Estimated by a model fitted to DFT

## diamond-cubic Ge (Fd-3m), nearest-neighbor pair of a lithium atom at an interstitial site and substitutional tungsten on the germanium sublattice
ML-predicted HSE06 results
neutral binding energy: 0.29 eV

## 2H-WSe2, first-neighbour pair formed by substitutional Na on the W site and P on the W sublattice
ML-predicted HSE06 results
remark: shallow levels aren't counted
transition level above valence band (-2/-3): 1.11 eV

## m-HfO2, S on O's site next to Y on Hf's site
estimated HSE06 results
complex binding energy, S_O(+4) + Y_Hf(-1) → S_O–Y_Hf(+3): 1.22 eV

## h-BN (P63/mmc), nearest-neighbour pair of Sn at a site normally held by B and the F-on-N substitution
ML-predicted HSE06 results
binding energy associated with F_N(0) + Sn_B(-1) → F_N–Sn_B(-1): 3.28 eV